A fitted model's guesses for real and hypothetical materials (not first-principles results).

ML-r²SCAN+rVV10 with HSE06 band edges run on P4₂/mnm SnO₂(100) with a Pm3̄m Ca₃SnO(100) overlayer, coincidence cell 2 finished: ΔEv (Ca₃SnO relative to SnO₂) = 4.2 eV
ML-r²SCAN+rVV10 with HSE06 band edges run on F4̄3m InP(100) with a Fd3̄m ZnAl₂O₄(100) overlayer finished: ΔEv (ZnAl₂O₄ relative to InP) = -2.7 eV
ML-r²SCAN+rVV10 with HSE06 band edges run on P6₃mc CdSe(101̄0) with an I4̄2d CuPN₂(110) overlayer finished: ΔEv (CuPN₂ relative to CdSe) = -0.1 eV
ML-r²SCAN+rVV10 with HSE06 band edges run on Pnma CaSc2O4(100) on P21/m HfSe3(10-1) finished: ΔEv (CaSc₂O₄ relative to HfSe₃) = -1.8 eV
ML-r²SCAN+rVV10 with HSE06 band edges run on R3̄m RbSmSe₂(0001) with a Fm3̄m Li₂Se(111) overlayer (remark: 4f levels left out) finished: ΔEv (Li₂Se relative to RbSmSe₂) = -1.8 eV
ML-r²SCAN+rVV10 with HSE06 band edges run on Fm3̄m GeTe(111) with an I4₁/a AgTcO₄(112) overlayer finished: ΔEv (AgTcO₄ relative to GeTe) = -2.6 eV
ML-r²SCAN+rVV10 with HSE06 band edges run on I4/mmm Ba₄Sb₂O(001) with a P6₃/mmc ScAl₃C₃(0001) overlayer finished: ΔEv (ScAl₃C₃ relative to Ba₄Sb₂O) = 0.5 eV
ML-r²SCAN+rVV10 with HSE06 band edges run on R3̄c GaBO₃(101̄1) with a Fm3̄m BaF₂(111) overlayer finished: ΔEv (BaF₂ relative to GaBO₃) = -1.2 eV
ML-r²SCAN+rVV10 with HSE06 band edges run on Fm3̄m KF(100) with a Pnma GdScO₃(100) overlayer (remark: 4f levels left out) finished: ΔEv (GdScO₃ relative to KF) = 3.3 eV
ML-r²SCAN+rVV10 with HSE06 band edges run on C2/m In₂Si₂O₇(010) with a P4₂/mnm TiO₂(100) overlayer finished: ΔEv (TiO₂ relative to In₂Si₂O₇) = -0.2 eV
ML-r²SCAN+rVV10 with HSE06 band edges run on P4₂/mnm FeGa₃(001) with a P2/c InTaO₄(010) overlayer finished: ΔEv (InTaO₄ relative to FeGa₃) = -3.3 eV
ML-r²SCAN+rVV10 with HSE06 band edges run on C2/c BiO2(111) on C2/c BiVO4(010) finished: ΔEv (BiO₂ relative to BiVO₄) = -0.5 eV
ML-r²SCAN+rVV10 with HSE06 band edges run on Cmc2₁ Zn₂PN₃(100) with a Pna2₁ CdP₂(010) overlayer finished: ΔEv (CdP₂ relative to Zn₂PN₃) = 1.2 eV
ML-r²SCAN+rVV10 with HSE06 band edges run on I4̄2m Cu₂CdSnTe₄(001) with a F4̄3m ZnS(110) overlayer finished: ΔEv (ZnS relative to Cu₂CdSnTe₄) = -1.9 eV
ML-r²SCAN+rVV10 with HSE06 band edges run on Fd-3m ZnGa2O4(111) on I4/mmm Ba2ZrO4(110), fit 2 finished: ΔEv (ZnGa₂O₄ relative to Ba₂ZrO₄) = -0.8 eV
ML-r²SCAN+rVV10 with HSE06 band edges run on Pm3̄m BaSnO₃(100) with an Immm CsS(011) overlayer, coincidence cell 2 finished: ΔEv (CsS relative to BaSnO₃) = 1.9 eV